Machine-learning estimates, not calculations

Calculations on a FeRh(110) (Pm-3m)/BaSnO3(110) (Pm-3m) junction with ML-r2SCAN+rVV10 (remark: this method failed a lab check: work of separation) yield a separation work of 2.32 J m⁻².